Estimates for ideal, clean interfaces

When tetragonal NbAs(001) on a cubic SrHg(100) substrate is calculated with estimated r2SCAN+rVV10, the ideal work of separation (W_sep) is 2.18 J/m2. We ran estimated r2SCAN+rVV10 on hexagonal Pr(0001) on a bcc Mo(110) substrate and found that its ideal work of separation (W_sep) is 3.14 J/m2. We ran estimated r2SCAN+rVV10 on antifluorite Rh2P(111) on a trigonal Ti3O(0001) substrate and found that its ideal work of separation (W_sep) is 4.47 J/m2. When hexagonal Re(10-10) on an InSe(0001) (P63/mmc) substrate is calculated with estimated r2SCAN+rVV10 (remark: this method failed a lab check: work of separation), the ideal work of separation (W_sep) is 1.62 J/m2. When orthorhombic Ni2Ge(100) on a hexagonal CdSe(11-20) substrate is calculated with estimated r2SCAN+rVV10 (remark: this method failed a lab check: work of separation), the ideal work of separation (W_sep) is 1.1 J/m2. We ran estimated r2SCAN+rVV10 on Re(0001) deposited on Si-terminated Ti3SiC2(0001) (remark: this method has passed no lab check, and failed one on pairs that react) and found that its separation work is 4.56 J/m2. When Im-3m Fe(110) on P213 FeSi(110) is calculated with estimated r2SCAN+rVV10 (remark: this method failed a lab check: work of separation), the ideal work of separation (W_sep) is 3.92 J/m2. We ran estimated r2SCAN+rVV10 on tetragonal GeO2(110) on a tetragonal AgAlSe2(101) substrate and found that its ideal work of separation (W_sep) is 1.16 J/m2.